Estimated by a model fitted to DFT

{"formula": "TaTe2(20-1) covered by YMg(100)", "xc": "ML-estimated r2SCAN+rVV10", "work of separation [J/m²]": 1.86}